Estimated by a model fitted to DFT

compound & functional & remark & result \\
\hline
Fd-3m LuRh2(111) on R3m ZrCl2(0001) & ML-r2SCAN+rVV10 & this method failed a lab check: work of separation & work of separation (WoS) 0.61 J/m^2 \\
R-3m KSmS2(10-14) on I4/mmm Ba2ZnN2(001) & ML-r2SCAN+rVV10 & - & work of separation (WoS) 0.97 J/m^2 \\
I4/mmm TiH$_2$ (101) covered by Fd-3m YPt$_2$ (100) & ML-r2SCAN+rVV10 & - & work of separation (WoS) 2.46 J/m^2 \\
Pm-3m TiTc(100) on P6222 CrSi2(10-10) & ML-r2SCAN+rVV10 & this method failed a lab check: work of separation & work of separation (WoS) 6.19 J/m^2 \\
P-6m2 WN(10-12) on P63/mmc Hf(0001) & ML-r2SCAN+rVV10 & - & work of separation (WoS) 5.44 J/m^2 \\
Pm-3m VTc(110) on I-42d CuInSe2(110) & ML-r2SCAN+rVV10 & this method failed a lab check: work of separation & work of separation (WoS) 2.34 J/m^2 \\
R-3c Ga$_2$O$_3$ (0001) covered by Pm-3m PrB$_6$ (111) & ML-r2SCAN+rVV10 & this method failed a lab check: work of separation & work of separation (WoS) 1.35 J/m^2 \\
I4/mcm TiSb2(112) on R-3m Cs2O(0001) & ML-r2SCAN+rVV10 & this method failed a lab check: work of separation & work of separation (WoS) 0.5 J/m^2 \\
Fm-3m SrTe (100) covered by Pm-3m CsBr (110) & ML-r2SCAN+rVV10 & - & work of separation (WoS) 0.27 J/m^2 \\
P-42$_1$m BaSe$_3$ (101) covered by R-3m Sb (0001) & ML-r2SCAN+rVV10 & this method failed a lab check: work of separation & work of separation (WoS) 0.37 J/m^2 \\
Ni (001) on Sr-ended orthorhombic perovskite-structured SrSnO$_3$ (010) & ML-r2SCAN+rVV10 & this method failed a lab check: a work of adhesion's change between two substrates & interfacial cleavage energy 1.27 J/m^2 \\
P6$_3$/mmc Ru$_2$B$_3$ (10-12) covered by P6$_3$/mmc Zr$_2$InN (0001) & ML-r2SCAN+rVV10 & - & work of separation (WoS) 4.83 J/m^2 \\
R-3m CsICl$_2$ (10-11) covered by Pm-3m YZn (100) & ML-r2SCAN+rVV10 & this method failed a lab check: work of separation & work of separation (WoS) 2.57 J/m^2 \\
P4mm PbTiO$_3$ (100) covered by C2/c Cu$_6$Sn$_5$ (110) & ML-r2SCAN+rVV10 & this method failed a lab check: work of separation & work of separation (WoS) 0.9 J/m^2 \\
Immm LiC (101) covered by Cmc2$_1$ K$_2$S$_3$ (110) & ML-r2SCAN+rVV10 & - & work of separation (WoS) 0.3 J/m^2 \\
I4/mmm In(110) on P4/nmm Ba2OTe(001) & ML-r2SCAN+rVV10 & this method failed a lab check: work of separation & work of separation (WoS) 0.44 J/m^2 \\
Pnma SrZnO$_2$ (100) covered by P4/mbm Hf$_3$Ge$_2$ (110) & ML-r2SCAN+rVV10 & this method failed a lab check: work of separation & work of separation (WoS) 2.27 J/m^2 \\
I4/mcm BaTe$_2$ (100) covered by Pm-3m LaZn (100) & ML-r2SCAN+rVV10 & this method failed a lab check: work of separation & work of separation (WoS) 2.25 J/m^2 \\
I-4 Cu$_2$ZnSnSe$_4$ (100) covered by Pm-3n Mo$_3$Ge (100) & ML-r2SCAN+rVV10 & this method failed a lab check: work of separation & work of separation (WoS) 2.6 J/m^2 \\
P2$_1$2$_1$2$_1$ BaGeO$_3$ (001) covered by P6$_3$/mmc Co (10-10) & ML-r2SCAN+rVV10 & this method failed a lab check: work of separation & work of separation (WoS) 0.75 J/m^2 \\
Fm-3m Ir (111) covered by P2$_1$/c MoO$_2$ (100) & ML-r2SCAN+rVV10 & - & work of separation (WoS) 2.29 J/m^2 \\
P6$_3$/mmc La (0001) covered by P4/mmm NbIr (110) & ML-r2SCAN+rVV10 & - & work of separation (WoS) 3.13 J/m^2 \\
Cmce KO (110) covered by Fm-3m Ni (110) & ML-r2SCAN+rVV10 & this method failed a lab check: work of separation & work of separation (WoS) 1.22 J/m^2 \\
R-3m Ba$_3$P$_2$O$_8$ (0001) covered by P6$_2$22 TaGe$_2$ (0001) & ML-r2SCAN+rVV10 & this method failed a lab check: work of separation & work of separation (WoS) 0.68 J/m^2 \\